Neural-network predictions.

TiCN7 [R3m] by ML-r2SCAN => longitudinal wave speed c_L 5.4 km s⁻¹
P42/mnm GeO2(110) on Pnnm InS(100) by ML-r2SCAN+rVV10 => potential step due to the interface dipole 0.2 eV
Y2Ga3La2 [P6_3/m] by ML-r2SCAN (remark: probably metallic, and in good metals electrons carry most of the heat) => minimum phonon thermal conductivity 0.52 W/m-K
Y8Te3Se3S [R-3m] by ML-r2SCAN+rVV10 => 650 nm reflectance 53 %